Machine-learning estimates for known or invented materials.

[ML-r²SCAN] Mg5Ag2O8 (I4/mmm), (211) surface: valence band maximum below the vacuum level = 5.67 eV
[ML-r2SCAN+rVV10] Cu(001)/NaF(001) stack (remark: this method failed a lab check): work of separation W_sep = 0.38 J m⁻²
[ML-r²SCAN] Y2IrIn8 (P4/mmm): bare plasma frequency ω_pl = 4.71 eV
[ML-r²SCAN] Al2Au3Hf (No. 4): bare plasma frequency ω_pl = 3.12 eV